# Output of a DFT surrogate (not first-principles results)

CsY₂Cu₃Se₅ (space group No. 154) by ML-r2SCAN => predicted bandgap energy 1.46 eV
Ti₂Co₂OsW₄Au₂ (space group No. 99) by ML-r2SCAN => shear modulus 97 GPa
Na₄Sn₃SrP₄ (space group No. 156) by ML-r2SCAN+rVV10 => bulk elastic modulus 35.6 GPa
Zr2Mn3B (space group P63/mmc), (0001) surface by ML-RPBE => E_ad of H using RPBE -0.84 eV
Li8CeS6 (space group R-3) by ML-r2SCAN => shear modulus 25.7 GPa
HfRuIr2 (space group P4/mmm) by ML-r2SCAN => predicted bandgap energy 0.00 eV
Rb₂NaSbSe₄ (space group No. 121) by ML-r2SCAN => ε_elec from r2SCAN 4.37
magnesium orthostannate (Mg₂SnO₄) (space group No. 64), (1 0 0) facet by ML-r2SCAN => surface formation energy 1.29 J m-2